README: all listed values are machine-learned estimates of what the stated method would give and should not be cited as calculations or measurements. Some random noise has been added.

The surrogate DFT-HSE06 value of the binding energy E$_b$ for neutral defects (positive if bound) for Au on Si's site next to Ta on Hf's site in HfSiO4 (I41/amd) is 5.0 eV.
If surrogate DFT-HSE06 is used for Mg on Zr's site next to interstitial Mn in ZrSiO4 (I41/amd), the resulting Eb (neutral pair from neutral constituents, positive means attraction) is about 6.6 eV.
What does surrogate DFT-HSE06 give for the binding energy of the Bi_S substitutional defect immediately neighbouring one N atom adsorbed on the sheet in 1L-WS2 (remark: all defects neutral)? about -0.2 eV.
Surrogate DFT-HSE06 puts the binding energy (neutral pair from neutral constituents, positive = bound) for the Al_i-Cl_i associate in A-lanthana at 4.4 eV.
Within surrogate DFT-HSE06, the pair binding energy for a single As atom replacing Mo paired with an adsorbed Cu atom at nearest-neighbour distance in 1L-MoTe2 (remark: all defects neutral) comes to 2.1 eV.
Density functional theory with surrogate DFT-HSE06 puts the Eb (neutral defects, > 0 is attractive) for a vacancy of Zr next to Be on Zr's site in HfZrO4 (Pc, an ordered alloy) at 0.64 eV.
With surrogate DFT-HSE06, the pair binding energy (isolated defects minus complex) for neutral pair from neutral constituents for Ag on Zr's site next to Cu on Zr's site in ZrSiO4 (I41/amd) is 1.0 eV.
Using surrogate DFT-HSE06, we find that the association energy (isolated defects minus complex) for neutral pair from neutral constituents for the S-La pair (S_O–La_Hf) in HfSiO₄ (I4₁/amd) is 0.6 eV.
The value we adopt for the surrogate DFT-HSE06 association energy (positive if bound) for neutral defects of the complex formed by a selenium atom occupying an oxygen lattice site and a manganese interstitial in rhombohedral perovskite lanthanum aluminate is about -0.2 eV.
The surrogate DFT-HSE06 value of the pair binding energy for neutral defects (energy cost of separating the pair) for an O monovacancy paired with Ni in an interstitial position in ceria (cerium(IV) oxide) is 1.42 eV.
Surrogate DFT-HSE06 predicts the binding energy (neutral pair from neutral constituents, isolated defects minus complex) for the C_B-Crᵢ associate in zinc-blende BAs to be 0.27 eV.
